According to ML-r²SCAN+rVV10 with HSE06 band edges, the Pnma Cd<sub>2</sub>GeAs<sub>4</sub>(100)/Cm ScAl<sub>3</sub>N<sub>4</sub>(010) [wurtzite (11-20)] interface has a VBM of Cd<sub>2</sub>GeAs<sub>4</sub> relative to ScAl<sub>3</sub>N<sub>4</sub> of 2.06 eV. According to ML-r²SCAN+rVV10, K(110) on YOF(0001) (rhombohedral oxyfluoride structure) (remark: this method failed a lab check) has a work of interfacial separation per unit area of 0.20 J m-2. According to ML-r2SCAN, SrBeS<sub>2</sub> (space group I-42d, #122) has a formation energy per atom of -1.68 eV/atom. According to ML-r2SCAN, amorphous SiO<sub>2</sub>/HfO<sub>2</sub> with a mixed-oxide dipole layer (75% Sn, 25% In) (remark: a learned potential made the glass; this method failed a lab check; the HfO2 is largely crystalline) has a threshold voltage shift of -0.043 V. According to ML-r2SCAN, a crystalline HfMoN<sub>2</sub>/amorphous Al<sub>2</sub>O<sub>3</sub> gate stack (remark: a learned potential made the glass) has a work of separation W<sub>sep</sub> without relaxation of 1.93 J m-2. According to an ML model of a dielectric-dependent hybrid+SOC, BaHf0.25Ti0.75O3/KTaO3 on KTaO3(001) (remark: this method failed a lab check) has a VBM of BaHf<sub>0.25</sub>Ti<sub>0.75</sub>O<sub>3</sub> relative to KTaO<sub>3</sub> of 0.16 eV. At the ML-r2SCAN level, Sr<sub>2</sub>SnBiAs (space group P2<sub>1</sub>/m, #11) shows an average LTC at room temperature excluding isotope scattering, from r2SCAN Boltzmann transport calculations of 1.14 W m⁻¹ K⁻¹. At the ML-r²SCAN+rVV10 level, amorphous Te87Y13 oxide (remark: a learned potential made the glass) shows a ΔE<sub>f</sub> of -1.40 eV/atom. According to ML-r2SCAN, the B–Ba antisite pair in BaCaFe<sub>4</sub>Co<sub>4</sub>B<sub>8</sub> (space group P-6, #174) (charge: 0) has a close anti-site pair energy of 6.35 eV. At the ML-r²SCAN+rVV10 level, Ni<sub>2</sub>B(112) (CuAl2 type) covered by Ag(111) (remark: this method failed a lab check) shows a work of interfacial separation per unit area of 2.66 J m-2. At the ML-HSE06 level, SrTiGe<sub>3</sub>O<sub>9</sub> (space group C2, #5) shows an electronic part of the relative permittivity (ε<sub>el</sub>) of 3.39. At the ML-r2SCAN level, Co<sub>3</sub>Zn<sub>22</sub> (space group C2/m, #12) shows a formation energy per atom of -0.04 eV/atom. At the ML-r2SCAN level, a Pt<sub>3</sub>Rh/amorphous HfO<sub>2</sub> gate stack, with 2 interfacial O atoms per nm² (remark: a learned potential made the glass) shows a work of separation W<sub>sep</sub> without relaxation of 1.93 J m-2. According to ML-r²SCAN+rVV10, melt-quenched amorphous Ge<sub>29</sub>Si<sub>16</sub>Te<sub>19</sub>Se<sub>36</sub> (at.%) (remark: a learned potential made the glass) has a modulus of elasticity in tension of 23.0 GPa. At the ML-r²SCAN+rVV10 level, Fr<sub>3</sub>Sb<sub>2</sub>H<sub>9</sub> (space group P-3m1, #164) shows a predicted E<sub>gap</sub> of 2.28 eV. At the ML-r²SCAN+D3 level, melt-quenched amorphous Ge<sub>30</sub>As<sub>13</sub>Te<sub>57</sub> (at.%) (remark: a learned potential made the glass) shows a predicted E<sub>gap</sub> (excl. tail states) of 0.95 eV. According to ML-r²SCAN+rVV10 with HSE06 band edges, R-3c AlF<sub>3</sub>(01-12) contacted by P6<sub>3</sub>/mmc Ti(10-11) (remark: this method failed a lab check) has an electron barrier height of 2.98 eV. According to an ML model of a dielectric-dependent hybrid+SOC, the β-Al<sub>0.5</sub>In<sub>0.25</sub>Ga<sub>1.25</sub>O<sub>3</sub>/β-(Al<sub>x</sub>In<sub>1−x</sub>)<sub>2</sub>O<sub>3</sub> (x = 0.75) heterojunction grown on β-Al<sub>0.75</sub>In<sub>0.5</sub>Ga<sub>0.75</sub>O<sub>3</sub>(010) (remark: this method failed a lab check) has a CBM of β-Al<sub>1.5</sub>In<sub>0.5</sub>O<sub>3</sub> relative to β-Al<sub>0.5</sub>In<sub>0.25</sub>Ga<sub>1.25</sub>O<sub>3</sub> of 0.59 eV. According to ML-r²SCAN+U+rVV10, Cd₂UF₈ (space group I4̄2m) has a predicted E<sub>gap</sub> of 1.86 eV. According to ML-HSE06, NaAl<sub>3</sub>Te<sub>5</sub> (space group P2<sub>1</sub>/c, #14) has a predicted E<sub>gap</sub> of 2.72 eV. According to ML-HSE06+SOC, In0.6875Al0.0625Ga0.25As/AlAs on InP(001) (remark: this method failed a lab check) has a CBM of AlAs relative to In<sub>0.6875</sub>Al<sub>0.0625</sub>Ga<sub>0.25</sub>As of 0.65 eV. According to ML-r²SCAN+rVV10, the Co(0001)/single-layer MoS<sub>2</sub> junction has an ideal work of separation (unrelaxed) of 1.32 J m-2. At the ML-r²SCAN+rVV10 with HSE06 band edges level, the Pnma GeSe(100)/I4/mmm Bi<sub>2</sub>O<sub>2</sub>Se(103) interface shows a VBM of GeSe relative to Bi<sub>2</sub>O<sub>2</sub>Se of 1.00 eV. At the ML-r²SCAN+D3 level, melt-quenched amorphous Ge<sub>26</sub>Sb<sub>20</sub>S<sub>54</sub> (at.%) (remark: a learned potential made the glass) shows a formation energy E<sub>f</sub> of -0.18 eV/atom. According to ML-r2SCAN, Sr<sub>2</sub>YMg<sub>3</sub>Cu<sub>3</sub> (space group P-4m2, #115) has a predicted E<sub>gap</sub> of 0.00 eV. According to ML-r²SCAN+rVV10 with HSE06 band edges, LaOBr(001) (matlockite type) covered by K(110) has an electron barrier height of 0.28 eV. According to ML-r2SCAN, a crystalline TiZrC<sub>2</sub>/amorphous SiO<sub>2</sub> gate stack (remark: a learned potential made the glass) has a work of separation W<sub>sep</sub> without relaxation of 0.98 J m-2. According to ML-r²SCAN+rVV10, Na<sub>4</sub>Ta<sub>3</sub>NbO<sub>12</sub> (space group R3, #146) has a bulk modulus B<sub>0</sub> of 125 GPa. At the ML-r²SCANh level, a neutral S vacancy in PbLaCuS3 (space group P1) (S-rich) shows a formation energy of 3.12 eV. At the ML-r2SCAN level, Ta9Cu (space group Cmmm) shows a formation energy per atom of 0.05 eV/atom. At the ML-r2SCAN level, Y3SC4 (space group P4/nbm) shows a formation energy per atom of -0.82 eV/atom. According to ML-r²SCAN+rVV10 with HSE06 band edges, the R-3c IrF<sub>3</sub>(01-12)/Fm-3m MgS(100) interface has a VBM of IrF<sub>3</sub> relative to MgS of 0.25 eV.